Estimates for ideal, clean interfaces

* YCu5 (10-10) [P6/mmm] with a TiRe (100) [Pm-3m] overlayer: ML-predicted r²SCAN+rVV10 work of separation 3.98 J/m²